Estimated by a model fitted to DFT

rutile SnO2, single H interstitial paired with substitutional Te on the O site at nearest-neighbour distance; estimated HSE06 (remark: shallow levels aren't counted); location of ε(+3/+1) above the valence band edge 0.87 eV